Estimates for ideal, clean interfaces

Formula, Theory, Remark, Result
hexagonal Nb2GaC (0001) deposited on rhombohedral perovskite LaCuO3 (11-20), ML-predicted r2SCAN+rVV10, -, work per unit area to separate the interface into two free surfaces 6.37 J m-2
P63/mmc Mg(10-11) on I-42d AgAlTe2(101), ML-predicted r2SCAN+rVV10, this method failed a lab check: work of separation, work per unit area to separate the interface into two free surfaces 1.06 J m-2
cubic AgCl (100) deposited on B3 BeTe (110), ML-predicted r2SCAN+rVV10, -, work per unit area to separate the interface into two free surfaces 0.76 J m-2
cubic NaBr (100) deposited on tetragonal Ba4Sb2O (001), ML-predicted r2SCAN+rVV10, -, work per unit area to separate the interface into two free surfaces 0.29 J m-2
I4/mcm Ta2Ni(101) on Cmcm ZrTe5(010), ML-predicted r2SCAN+rVV10, -, work per unit area to separate the interface into two free surfaces 2.31 J m-2
cubic K2Se (111) deposited on cubic HgF2 (111), ML-predicted r2SCAN+rVV10, -, work per unit area to separate the interface into two free surfaces 0.7 J m-2
monoclinic Ni3Sn4 (001) deposited on B1 KF (100), ML-predicted r2SCAN+rVV10, this method failed a lab check: work of separation, work per unit area to separate the interface into two free surfaces 0.3 J m-2
cubic ZrOS (110) deposited on cubic SrTiO3 (110), ML-predicted r2SCAN+rVV10, -, work per unit area to separate the interface into two free surfaces 1.48 J m-2
cubic SrMg (111) deposited on ζ-Fe2N-type V2C (010), ML-predicted r2SCAN+rVV10, -, work per unit area to separate the interface into two free surfaces 2.63 J m-2
tetragonal Zr2Si (101) deposited on γ-Ni (110), ML-predicted r2SCAN+rVV10, -, work per unit area to separate the interface into two free surfaces 4.41 J m-2
Cd(0001) on LiGaO2(100) (β-NaFeO2 structure), ML-predicted r2SCAN+rVV10, this method failed a lab check: a work of adhesion's change between two substrates, reversible work per unit area to separate the interface into two free surfaces 1.12 J m-2
α-Ga (111) deposited on cubic Ir (111), ML-predicted r2SCAN+rVV10, -, work per unit area to separate the interface into two free surfaces 3.8 J m-2
NaCl-type KH (110) deposited on cubic GaP (100), ML-predicted r2SCAN+rVV10, -, work per unit area to separate the interface into two free surfaces 1.28 J m-2
tetragonal FeNi (001) deposited on tetragonal Nb5Si3 (100), ML-predicted r2SCAN+rVV10, -, work per unit area to separate the interface into two free surfaces 4.3 J m-2
tetragonal TiH2 (101) deposited on cubic LaRh2 (100), ML-predicted r2SCAN+rVV10, -, work per unit area to separate the interface into two free surfaces 2.76 J m-2
hexagonal WC (10-10) deposited on tetragonal Pd4S (110), ML-predicted r2SCAN+rVV10, -, work per unit area to separate the interface into two free surfaces 3.58 J m-2
I-42d SiO2(101) on Immm CsO(010), ML-predicted r2SCAN+rVV10, -, work per unit area to separate the interface into two free surfaces 1.18 J m-2
hexagonal MoC (11-20) deposited on NaCl-type LiI (111), ML-predicted r2SCAN+rVV10, this method failed a lab check: work of separation, work per unit area to separate the interface into two free surfaces 0.87 J m-2
Co(0001) on Hf-ended SrHfO3(101) (orthorhombic perovskite structure), ML-predicted r2SCAN+rVV10, this method failed a lab check: a work of adhesion's change between two substrates, reversible work per unit area to separate the interface into two free surfaces 1.67 J m-2
hexagonal Hf5Si3 (0001) deposited on hexagonal Cr2AlC (0001), ML-predicted r2SCAN+rVV10, -, work per unit area to separate the interface into two free surfaces 4.92 J m-2
Tl (0001)/B-terminated HfB2 (0001) (aluminium diboride type) interface, ML-predicted r2SCAN+rVV10, "this method has passed no lab check, and failed one on pairs that react", reversible work per unit area to separate the interface into two free surfaces 1.94 J m-2
P63/mmc Nb4AlC3(0001) on Fm-3m Be2C(111), ML-predicted r2SCAN+rVV10, this method failed a lab check: work of separation, work per unit area to separate the interface into two free surfaces 4.15 J m-2
TaN (10-10) [P-62m] deposited on δ-TaNi3 (001), ML-predicted r2SCAN+rVV10, -, work per unit area to separate the interface into two free surfaces 4.28 J m-2
scheelite ZrGeO4 (103) deposited on orthorhombic RuAs2 (010), ML-predicted r2SCAN+rVV10, -, work per unit area to separate the interface into two free surfaces 0.87 J m-2
hexagonal ScB2 (11-20) deposited on tetragonal Cu2WS4 (001), ML-predicted r2SCAN+rVV10, this method failed a lab check: work of separation, work per unit area to separate the interface into two free surfaces 1.19 J m-2
hexagonal LaCu2 (10-11) deposited on hexagonal BeO (10-10), ML-predicted r2SCAN+rVV10, this method failed a lab check: work of separation, work per unit area to separate the interface into two free surfaces 0.94 J m-2
orthorhombic YSi (001) deposited on cubic YPd3 (110), ML-predicted r2SCAN+rVV10, -, work per unit area to separate the interface into two free surfaces 3.42 J m-2
I41/amd WB(001) on P-62m TaN(11-20), ML-predicted r2SCAN+rVV10, -, work per unit area to separate the interface into two free surfaces 2.54 J m-2
cubic TiIr3 (111) deposited on cubic Cu3Au (111), ML-predicted r2SCAN+rVV10, -, work per unit area to separate the interface into two free surfaces 4.15 J m-2
CdI2-type PdTe2 (0001) deposited on cubic LiCl (100), ML-predicted r2SCAN+rVV10, this method failed a lab check: work of separation, work per unit area to separate the interface into two free surfaces 0.23 J m-2
hexagonal Si3N4 (11-20) deposited on tetragonal MgF2 (110), ML-predicted r2SCAN+rVV10, -, work per unit area to separate the interface into two free surfaces 1.57 J m-2
tetragonal NbTe4 (110) deposited on cubic TiIr3 (110), ML-predicted r2SCAN+rVV10, -, work per unit area to separate the interface into two free surfaces 2.3 J m-2